Machine-learning estimates, not calculations

| Formula | Space group | Case | Theory | Remark | Result |
|---|---|---|---|---|---|
| Cu2O | Pn-3m | Sc on Cu's site next to interstitial K | surrogate HSE06 hybrid DFT | - | binding energy (positive if they attract) (Sc_Cu(+1) + K_i(+1) → Sc_Cu–K_i(+2)) -0.43 eV |
| OZn | - | Mn_{Zn}-Na_{Zn} | ML-estimated HSE06 hybrid DFT | shallow levels aren't counted | transition level above valence band (0/-1) 1.57 eV |
| GaN | - | Sb_{Ga}-N_{i} | estimated HSE06 hybrid DFT | - | binding energy (positive if they attract) (Fermi level at the valence band's top) -1.93 eV |
| polar orthorhombic HfO2 | Pca21, no. 29 | Cr diffusing interstitially, charge state +1 | ML-r2SCAN meta-GGA | - | migration barrier 2.68 eV |